Estimated by a model fitted to DFT

1. P63/mmc Dy(10-11) on P4/nmm Ta2Se(001): ML-predicted r2SCAN+rVV10 separation work 1.64 J/m2
2. cubic YMg(110) on a tetragonal ScVO4(101) substrate: ML-predicted r2SCAN+rVV10 (remark: this method failed a lab check: work of separation) separation work 2.17 J/m2
3. tetragonal PbClF(001) on a tetragonal BaTiO3(100) substrate: ML-predicted r2SCAN+rVV10 separation work 0.77 J/m2
4. Rh(111) on Cu2O(111) (cuprite structure): ML-predicted r2SCAN+rVV10 (remark: this method failed a lab check: a work of adhesion's change between two substrates) ideal work of separation (W_sep) 2.31 J/m2
5. Pt(111) on top of LiF(001): ML-predicted r2SCAN+rVV10 (remark: this method failed a lab check: a work of adhesion's change between two substrates) ideal work of separation (W_sep) 0.51 J/m2
6. hexagonal Ti(0001) on a rhombohedral CaPdF6(11-20) substrate: ML-predicted r2SCAN+rVV10 (remark: this method failed a lab check: work of separation) separation work 7.98 J/m2
7. I4/mmm Pt2Si(101) on Cmce KO(111): ML-predicted r2SCAN+rVV10 (remark: this method failed a lab check: work of separation) separation work 0.66 J/m2
8. tetragonal Hf5Te4(110) on a hexagonal SrAg5(11-21) substrate: ML-predicted r2SCAN+rVV10 separation work 1.35 J/m2
9. Cu(001) on top of TiSi(210): ML-predicted r2SCAN+rVV10 (remark: this method has passed no lab check, and failed one on pairs that react) ideal work of separation (W_sep) 3.18 J/m2
10. cubic ScB12(111) on an orthorhombic MoO3(100) substrate: ML-predicted r2SCAN+rVV10 (remark: this method failed a lab check: work of separation) separation work 1.87 J/m2
11. hexagonal YCu5(10-10) on a rhombohedral AgScO2(01-12) substrate: ML-predicted r2SCAN+rVV10 (remark: this method failed a lab check: work of separation) separation work 2.22 J/m2
12. Au(111) on YTaO4(010) (M′-fergusonite structure): ML-predicted r2SCAN+rVV10 (remark: this method failed a lab check: a work of adhesion's change between two substrates) ideal work of separation (W_sep) 0.53 J/m2
13. cubic ScAl3(110) on a hexagonal NbSi2(10-10) substrate: ML-predicted r2SCAN+rVV10 separation work 2.65 J/m2
14. hexagonal Ho(10-11) on a trigonal CaMg2N2(0001) substrate: ML-predicted r2SCAN+rVV10 (remark: this method failed a lab check: work of separation) separation work 1.53 J/m2
15. hexagonal Hf(10-10) on a PbFCl-type LaSF(001) substrate: ML-predicted r2SCAN+rVV10 (remark: this method failed a lab check: work of separation) separation work 1.84 J/m2
16. fcc Au(111) on an α-Ga(001) substrate: ML-predicted r2SCAN+rVV10 separation work 1.74 J/m2
17. Pmc21 ScAlN2(110) [wurtzite (10-10)] on Pn-3m Ag2O(110): ML-predicted r2SCAN+rVV10 separation work 2.04 J/m2
18. L12 HfIr3(100) on a tetragonal Sr4P2O(001) substrate: ML-predicted r2SCAN+rVV10 (remark: this method failed a lab check: work of separation) separation work 2.1 J/m2
19. Pm-3m YMg(110) on Cmce Ga(001): ML-predicted r2SCAN+rVV10 separation work 2.25 J/m2
20. P63/mmc Ti2AlN(0001) on Pm-3m LaPb3(110): ML-predicted r2SCAN+rVV10 separation work 2.75 J/m2
21. L21 Co2FeAl(111) on a tetragonal Nb4O5(201) substrate: ML-predicted r2SCAN+rVV10 separation work 2.9 J/m2
22. Fm-3m Rb2Te(110) on R-3m NaHoS2(10-14): ML-predicted r2SCAN+rVV10 separation work 0.32 J/m2
23. P6422 TaSi2(10-10) on P42/mnm MoO2(100): ML-predicted r2SCAN+rVV10 separation work 2.27 J/m2
24. cubic Cs2PbCl6(100) on a cubic Cu3VS4(100) substrate: ML-predicted r2SCAN+rVV10 separation work 0.49 J/m2